Estimated by a model fitted to DFT

ML-r2SCAN+rVV10 predicts that a film of cubic Ag(111) on tetragonal BaNb7O9(001) has a work of separation per unit area of 1.1 J/m2. ML-r2SCAN+rVV10 gives Cmcm Hf3AlN(010) on Fm-3m NbN(100) a work of separation per unit area of 3.4 J/m2.